Machine-learning estimates, not calculations

surrogate r²SCAN+rVV10 gives P4/nmm SrHCl(001) on Pm-3m SrZrO3(100) a W_sep of 0.8 J/m². surrogate r²SCAN+rVV10 predicts that a P63/mmc NbSe2 (0001)/P-31c Ti6O (0001) junction has a W_sep of 3.1 J/m². surrogate r²SCAN+rVV10 predicts that C2/m NbTe2(10-1) on P3221 SiO2(10-10) (remark: this method failed a lab check: work of separation) has a W_sep of 1 J/m². surrogate r²SCAN+rVV10 predicts that an I4/mcm Mo2B (001)/P63/mcm Zr5Si3 (10-10) junction has a W_sep of 4.6 J/m². surrogate r²SCAN+rVV10 gives a Pm-3m LuMg (110)/P4/nmm InBi (001) junction a W_sep of 1.5 J/m². surrogate r²SCAN+rVV10 gives a P21/m HfS3 (001)/Fd-3m Ge (110) junction a W_sep of 0.5 J/m². surrogate r²SCAN+rVV10 predicts that a P-3m1 MgBr2 (0001)/I41/amd LuPO4 (100) junction has a W_sep of 0.2 J/m². surrogate r²SCAN+rVV10 predicts that a Pnma Mg2SiO4 (101)/F-43m ZnSe (100) junction has a W_sep of 1.4 J/m².